crystal; functional; remark; electron barrier from the first layer into the second [eV]
BaTiO3/Ca0.5Pb0.5Sn0.25Ti0.75O3 heterojunction, pseudomorphic on SrZrO3(001); an ML model of a dielectric-dependent hybrid with spin–orbit coupling; this method failed a lab check; 0.13